Estimates from a network trained on simulations for known or invented materials (not calculations):

* ZnBeS$_{2}$ (Pmn2$_{1}$, No. 31): ML-HSE06 predicted band gap 4.08 eV
* Ti$_{2}$MnSr$_{3}$O$_{8}$ (R32, No. 155): ML-HSE06 predicted band gap 3.88 eV
* Nb$_{15}$BiN$_{20}$ (Cm, No. 8): ML-HSE06 predicted band gap 0.00 eV
* CuBiO$_{2}$ (P2$_{1}$/m, No. 11): ML-DD-RSH-CAM with spin-orbit coupling predicted band gap 2.26 eV
* Ga$_{2}$S$_{3}$ (R-3, No. 148): ML-HSE06 predicted band gap 2.16 eV
* NbYCa$_{2}$O$_{6}$ (Pc, No. 7): an ML model of an optimally tuned hybrid with spin-orbit coupling predicted band gap 6.00 eV
* Zr$_{8}$CrCd$_{7}$F$_{48}$ (C2/m, No. 12): ML-PBE0 predicted band gap 3.71 eV
* Rb$_{2}$CsHTe (P4/mmm, No. 123): ML-HSE06 predicted band gap 3.09 eV
* SrIn$_{2}$B$_{2}$O$_{6}$ (I4/mcm, No. 140): ML-HSE06 predicted band gap 3.22 eV
* Ru$_{4}$Ir$_{9}$Mo$_{2}$In$_{12}$ (P-4m2, No. 115): ML-HSE06 predicted band gap 0.00 eV
* Ga$_{5}$Mn$_{5}$IBrCl$_{3}$F$_{5}$ (P-1, No. 2): ML-HSE06 predicted band gap 1.79 eV
* Mn$_{2}$SeBr$_{2}$ (R-3m, No. 166): ML-HSE06+D3 predicted band gap 2.86 eV
* Sb$_{2}$OBaCr (P-1, No. 2): ML-HSE06+D3 predicted band gap 0.00 eV
* Li$_{15}$NaO$_{8}$ (R3m, No. 160): ML-HSE06 predicted band gap 6.00 eV
* PaRb$_{3}$F$_{7}$ (Cm, No. 8): ML-HSE06 predicted band gap 2.74 eV
* Ir$_{2}$AuS$_{4}$ (Fd-3m, No. 227): ML-HSE06 predicted band gap 0.00 eV